| Compound | Symmetry | System | Theory | Change of net moment [μB] |
|---|---|---|---|---|
| TiFe₂B₆ | Immm | neutral boron monovacancy, B-rich chemical potentials | ML-r²SCAN | 0.00 |